Output of a DFT surrogate for materials that may not exist (not simulated directly):

When double-layer SiH is calculated with ML-r2SCAN+rVV10 (remark: this method failed a lab check), the reversible work of separation per unit interface area is 0.155 J/m2.
We ran ML-r2SCAN+rVV10 on a neutral Te vacancy in Sc2GeTe (space group R-3m) (Te-rich) and found that its formation energy E_f is 3.81 eV.